Calculated results with some random noise added

formula; space group; case; functional; result
zinc-blende gallium antimonide; -; O diffusing interstitially, charge state 0; approximate r2SCAN; migration energy (E_m) for three-dimensional transport 1.53 eV
AlN; P63mc; Sn migration by the vacancy mechanism, wurtzite, on Al's site, paired with a vacancy of Al, charge -2; approximate r2SCAN; 2D migration barrier in the (0 0 1) plane 3.42 eV
YOF; R-3m; P migration by the interstitial mechanism, rhombohedral, charge -1; approximate HSE06; migration energy (E_m) for three-dimensional transport 0.65 eV
3C-silicon carbide; -; Mo diffusing interstitially, charge state 0; approximate HSE06; migration energy (E_m) for three-dimensional transport 2.39 eV